Learned estimates of DFT results for real and hypothetical materials.

We ran ML-r²SCAN+rVV10 on a film of Cd(0001) on N-terminated tungsten carbide-structured TaN(0001) (remark: this method failed a lab check) and found that its work of separation is 1.66 J/m².
When a film of Ga(010) on BaWO₄(001) is calculated with ML-r²SCAN+rVV10 (remark: this method failed a lab check), the work of separation is 0.48 J/m².